Estimated by a model fitted to DFT

With ML-predicted r2SCAN+rVV10, we obtain for ScTaO4(110) covered by HfW2(100) (remark: this method failed a lab check: work of separation) a work of separation of 2.18 J/m². With ML-predicted r2SCAN+rVV10, we obtain for TiAl(101) on PtSi(111) (MnP structure) (remark: this method has passed no lab check, and failed one on pairs that react) a work of separation of 3.18 J/m². Calculations on K2MgH4(001) covered by CaMg2Sb2(0001) with ML-predicted r2SCAN+rVV10 yield a work of separation of 0.56 J/m². Calculations on Co2MnAl(100) covered by Zr5Te4(110) with ML-predicted r2SCAN+rVV10 yield a work of separation of 1.97 J/m². Calculations on Dy2O2Te(101) covered by Ta(110) with ML-predicted r2SCAN+rVV10 (remark: this method failed a lab check: work of separation) yield a work of separation of 1.95 J/m². With ML-predicted r2SCAN+rVV10, we obtain for TaSi2(11−21) (C40 structure) with a Mg(0001) overlayer (remark: this method has passed no lab check, and failed one on pairs that react) a work of separation of 2.04 J/m². With ML-predicted r2SCAN+rVV10, we obtain for Fe3Al2Si4(001) covered by Ti2GaN(0001) a work of separation of 4.22 J/m². With ML-predicted r2SCAN+rVV10, we obtain for LaVO4(010) covered by Li(100) (remark: this method failed a lab check: work of separation) a work of separation of 1.35 J/m². With ML-predicted r2SCAN+rVV10, we obtain for Pd(111) on NiSi(111) (MnP structure) (remark: this method has passed no lab check, and failed one on pairs that react) a work of separation of 4.04 J/m². Calculations on AgCuS(110) covered by Si(110) with ML-predicted r2SCAN+rVV10 yield a work of separation of 1.63 J/m². Calculations on Al4CO4(010) covered by Ti3AlN(100) with ML-predicted r2SCAN+rVV10 (remark: this method failed a lab check: work of separation) yield a work of separation of 1.13 J/m². With ML-predicted r2SCAN+rVV10, we obtain for Co(0001) on LaGaO3(100) (orthorhombic perovskite structure) (remark: this method failed a lab check: a work of adhesion's change between two substrates) a work of separation of 1.6 J/m². With ML-predicted r2SCAN+rVV10, we obtain for Mg2NF(101) covered by InS(010) a work of separation of 0.79 J/m². Calculations on KGa3(112) covered by ZnO(11-20) with ML-predicted r2SCAN+rVV10 yield a work of separation of 0.97 J/m². Calculations on SnO(001) covered by LiH(100) with ML-predicted r2SCAN+rVV10 yield a work of separation of 0.23 J/m². Calculations on CaO2(001) covered by Na(100) with ML-predicted r2SCAN+rVV10 (remark: this method failed a lab check: work of separation) yield a work of separation of 0.91 J/m². With ML-predicted r2SCAN+rVV10, we obtain for Li2PdO2(001) covered by MgB4(100) a work of separation of 1.32 J/m². With ML-predicted r2SCAN+rVV10, we obtain for hexagonal La(0001) covered by MoSi2(001) a work of separation of 3.37 J/m². With ML-predicted r2SCAN+rVV10, we obtain for MgSe(100) covered by LiCoO2(10-14) a work of separation of 0.49 J/m². Calculations on fcc Co(100) covered by MoN(10-10) with ML-predicted r2SCAN+rVV10 yield a work of separation of 4.04 J/m². With ML-predicted r2SCAN+rVV10, we obtain for ZrB2(10-11) covered by Ir2Si(010) a work of separation of 4.34 J/m². With ML-predicted r2SCAN+rVV10, we obtain for Ni3S2(10-11) covered by Hf2Ge(101) a work of separation of 2.78 J/m². Calculations on YPt3(110) covered by TiSi2(001) [Fddd] with ML-predicted r2SCAN+rVV10 yield a work of separation of 4.55 J/m². With ML-predicted r2SCAN+rVV10, we obtain for YGe3(001) covered by HoRh(100) a work of separation of 3.6 J/m².